Estimated by a model fitted to DFT

{"formula": "cubic CdTe", "case": "Br replacing a Te atom paired with Sc replacing a Cd atom", "xc": "ML-estimated HSE06", "stabilization energy of the pair in Br_Te(+1) + Sc_Cd(+1) → Br_Te–Sc_Cd(+2) [eV]": -0.24}
{"formula": "silicon", "case": "one H atom in place of a host Si atom next to Cu at an interstitial site", "xc": "ML-HSE06", "binding energy of the complex formed via H_Si(-1) + Cu_i(+1) → H_Si–Cu_i(0) [eV]": 0.9}
{"formula": "cubic InP", "sg": "F-43m", "case": "substitutional As on the In sublattice paired with Ge substituting for In", "xc": "ML-HSE06", "binding energy at E_F = the valence band's top [eV]": -0.52}
{"formula": "α-Al2O3", "case": "I atom occupying an O site next to La in place of one Al atom", "xc": "ML-estimated HSE06", "association energy for I_O(+1) + La_Al(0) → I_O–La_Al(+1) [eV]": 0.74}
{"formula": "monoclinic ZrO2", "case": "K_Zr substitutional defect adjacent to Si on the O sublattice", "xc": "surrogate HSE06", "remark": "shallow levels aren't counted", "transition level above valence band (+3/+1) [eV]": 2.59}
{"formula": "LaAlO3", "sg": "R-3c", "case": "Mo(i) [+2], rhombohedral", "xc": "ML-predicted r2SCAN", "migration enthalpy [eV]": 1.7}
{"formula": "ZnTe", "sg": "F-43m", "case": "interstitial Cu diffusion, zinc-blende, charge +2", "xc": "surrogate r2SCAN", "migration barrier [eV]": 0.41}
{"formula": "orthorhombic Si2N2O", "case": "first-neighbour pair formed by Se occupying one N site and P occupying one N site", "xc": "surrogate HSE06", "energy released by the reaction P_N(0) + Se_N(+1) → P_N–Se_N(+1) [eV]": 0.14}